ML estimates for known or invented materials (not simulated directly):

According to ML-r²SCAN and r²SCAN+rVV10, Mg4TeS3 (space group Pmn21) has a static permittivity of 6.7. According to ML-r²SCAN+U and HSE06, monoclinic Ga2CrFeO6 (space group C2/c) has a static permittivity of 11.7. At the ML-r²SCAN and HSE06 level, trigonal BaMgIrO6 (space group P312) shows a static permittivity of 15.4. At the ML-r²SCAN+rVV10 and HSE06 level, triclinic Pb2Ac2O7 (space group P-1) shows a static permittivity of 16.7. At the ML-r²SCANh level, BaMoO4 (space group I41/a) shows a static permittivity of 9.3. At the ML-r²SCANh level, monoclinic Ge(TeO3)2 (space group P21/c) shows a static permittivity of 8.5. At the ML-r²SCAN+rVV10 and HSE06 level, RbHg3Br7 (space group C2/m) shows a static permittivity of 12.7. At the ML-r²SCAN level, rhombohedral Ra2AmSbO6 (space group R-3m) shows a static permittivity of 22.2. At the ML-r²SCAN level, triclinic Ba3As2P4O16 (space group P1) shows a static permittivity of 9.3. At the ML-r²SCAN level, ZnBe3WN4 (space group R3m) shows a static permittivity of 17.0. According to ML-r²SCAN, trigonal Hf2LiN3 (space group P-3m1) has a static permittivity of 48.4. At the ML-PBE0 level, triclinic C15H12N6OPbS2 (space group P-1) shows a static permittivity of 5.59. According to ML-r²SCAN+U and HSE06, BaAl8V4O17 (space group P63/mmc) has a static permittivity of 10.2. At the ML-PBEsol+U level, Sr3AuF12 (space group P-1) shows a static permittivity of 8.8. At the ML-r²SCAN level, triclinic Na7InCu8SnSe11 (space group P1) shows a static permittivity of 13.2. According to ML-r²SCAN, monoclinic Ce2MgN2Se2 (space group C2/m) has a static permittivity of 31.9. According to ML-r²SCANh, triclinic As2HgGeTeS3 (space group P1) has a static permittivity of 13.0. According to ML-r²SCAN+rVV10, orthorhombic BaAu2SnS4 (space group C2221) has a static permittivity of 12.1. According to ML-r²SCAN, triclinic Na2Pu2ScTeRhO14 (space group P-1) has a static permittivity of 15.8. At the ML-HSE06 level, monoclinic BaSi2O5 (space group Pc) shows a static permittivity of 8.3. According to ML-r²SCAN and r²SCAN+rVV10, BaSr4Ca6Y2S14 (space group P-1) has a static permittivity of 12.1. At the ML-r²SCAN level, triclinic Ag2Se2O7 (space group P-1) shows a static permittivity of 8.9. According to ML-r²SCAN and r²SCAN+rVV10, tetragonal SrAl2Te4 (space group P4/nbm) has a static permittivity of 10.1. According to ML-r²SCAN, Rb2PaH7 (space group P-4) has a static permittivity of 9.8.